Surrogate-model predictions

layered hexagonal MgMoN2(10-12) deposited on tetragonal AlInP2(100) [zincblende (110)] | ML-r2SCAN+rVV10 | work of interfacial separation: 1.68 J/m2
hexagonal NiSb(0001) deposited on cubic SrTl(111) | ML-r2SCAN+rVV10 | work of interfacial separation: 2.16 J/m2
tetragonal FePt(100) deposited on orthorhombic AuSn4(001) | ML-r2SCAN+rVV10 | work of interfacial separation: 2.92 J/m2
tetragonal MoSi2(001) deposited on hexagonal Sc5Si3(0001) | ML-r2SCAN+rVV10 | work of interfacial separation: 3.23 J/m2
cubic Cu3TaSe4(100) deposited on cubic InP(100) | ML-r2SCAN+rVV10 | work of interfacial separation: 1.02 J/m2
hexagonal Sr(10-10) deposited on delafossite PtCoO2(11-20) | ML-r2SCAN+rVV10 | work of interfacial separation: 2.63 J/m2
R-3m KPrO2(10-14) on Pmc21 ScAlN2(010) [wurtzite (10-10)] | ML-r2SCAN+rVV10 | work of interfacial separation: 1.05 J/m2
cubic FeNi3(111) deposited on cubic LuPd(100) | ML-r2SCAN+rVV10 | work of interfacial separation: 3.92 J/m2
R-3c Ti2O3(11-20) on P63/mmc MnTe(10-10) | ML-r2SCAN+rVV10 (remark: this method failed a lab check: work of separation) | work of interfacial separation: 0.71 J/m2
tetragonal TiSb2(101) deposited on chalcopyrite MgGeP2(110) | ML-r2SCAN+rVV10 (remark: this method failed a lab check: work of separation) | work of interfacial separation: 1.19 J/m2
tetragonal BaS3(101) deposited on orthorhombic Ag3AsS4(010) | ML-r2SCAN+rVV10 | work of interfacial separation: 0.59 J/m2
I41/amd Mo2N(101) on F-43m BN(110) | ML-r2SCAN+rVV10 (remark: this method failed a lab check: work of separation) | work of interfacial separation: 2.8 J/m2
orthorhombic LaGaO3(100) deposited on orthorhombic ZnGeN2(010) | ML-r2SCAN+rVV10 | work of interfacial separation: 1.74 J/m2
cubic TbHg(100) deposited on cubic ScAuSn(110) | ML-r2SCAN+rVV10 (remark: this method failed a lab check: work of separation) | work of interfacial separation: 2.45 J/m2
Sr(001) on CaZrO3(001) (orthorhombic perovskite structure) | ML-r2SCAN+rVV10 (remark: this method failed a lab check: a work of adhesion's change between two substrates) | work of separation (WoS): 0.77 J/m2
tetragonal Ta5Ge3(110) deposited on trigonal ThCu2P2(0001) | ML-r2SCAN+rVV10 (remark: this method failed a lab check: work of separation) | work of interfacial separation: 2.63 J/m2
Be(0001) on NbB(111) (CrB structure) | ML-r2SCAN+rVV10 (remark: this method has passed no lab check, and failed one on pairs that react) | work of separation (WoS): 3.67 J/m2
orthorhombic PtSi(100) deposited on hexagonal HfB2(10-11) | ML-r2SCAN+rVV10 | work of interfacial separation: 3.18 J/m2
hexagonal TaS2(0001) deposited on cubic TiW(110) [bcc (110)] | ML-r2SCAN+rVV10 | work of interfacial separation: 2.91 J/m2
orthorhombic PdSi(011) deposited on body-centered cubic Ra(110) | ML-r2SCAN+rVV10 | work of interfacial separation: 1.94 J/m2
Im-3m Nb(110) on P63/mmc Tb(10-11) | ML-r2SCAN+rVV10 | work of interfacial separation: 2.89 J/m2
cubic VN(100) deposited on cubic PbS(110) | ML-r2SCAN+rVV10 (remark: this method failed a lab check: work of separation) | work of interfacial separation: 0.88 J/m2
cubic CoSi2(111) deposited on tetragonal TiAl3(112) | ML-r2SCAN+rVV10 | work of interfacial separation: 2.8 J/m2
bct In(110) deposited on rhombohedral RbErO2(10-14) | ML-r2SCAN+rVV10 (remark: this method failed a lab check: work of separation) | work of interfacial separation: 0.65 J/m2
P63/mmc Tm(0001) on I41md TaP(101) | ML-r2SCAN+rVV10 | work of interfacial separation: 4.12 J/m2
rhombohedral Pd20Te7(01-12) deposited on AlB2-type ThNi2(10-10) | ML-r2SCAN+rVV10 | work of interfacial separation: 3.16 J/m2
cubic CoSi2(110) deposited on rutile-type CoF2(110) | ML-r2SCAN+rVV10 (remark: this method failed a lab check: work of separation) | work of interfacial separation: 1.21 J/m2
CsCl-type TbMg(110) deposited on orthorhombic IrGe(001) | ML-r2SCAN+rVV10 | work of interfacial separation: 3.03 J/m2
P63/mmc BaNiO3(10-10) on Pbam Ca2SnO4(010) | ML-r2SCAN+rVV10 | work of interfacial separation: 1.68 J/m2
hexagonal Hf5Si3(10-10) deposited on monoclinic Zn2V2O7(021) | ML-r2SCAN+rVV10 (remark: this method failed a lab check: work of separation) | work of interfacial separation: 3.56 J/m2
orthorhombic PrScO3(100) deposited on orthorhombic Sr2Nb2O7(010) | ML-r2SCAN+rVV10 | work of interfacial separation: 1.33 J/m2
orthorhombic BeSiN2(010) deposited on rhombohedral MgCN2(01-12) | ML-r2SCAN+rVV10 | work of interfacial separation: 0.92 J/m2